Properties predicted by machine learning for possibly hypothetical materials:

With ML-r²SCAN, we obtain for Cs2Ga3Sb (space group C2/c) a predicted band gap of 0.2 eV. With ML-r²SCAN, we obtain for Y2Mn3Al9 (space group Cmcm) a predicted band gap of 0.0 eV. With ML-r2SCAN+rVV10, we obtain for K2AcNpTe4 (space group P2/m) a predicted band gap of 1.3 eV. Calculations on CaSi3Ge11B6 (space group P-1) with ML-r²SCAN yield a predicted band gap of 0.6 eV. With ML-r²SCAN, we obtain for ScBeCu4SnIrPd (space group P-1) a predicted band gap of 0.0 eV. With ML-r²SCAN, we obtain for U2Cr2C3 (space group C2/m) a predicted band gap of 0.0 eV. Calculations on ordered Cd0.2Zn0.8Te (space group I-4m2) with ML-r²SCAN yield a predicted band gap of 1.6 eV. Calculations on Pa3Ga3BiRh3 (space group Amm2) with ML-r²SCAN yield a predicted band gap of 0.0 eV.